# Estimates from a network trained on simulations for possibly hypothetical materials (not first-principles results)

1. MgS/In0.25Al0.75P on Ge(110): ML-HSE06+SOC (remark: this method failed a lab check) electron barrier from the first layer into the second -0.40 eV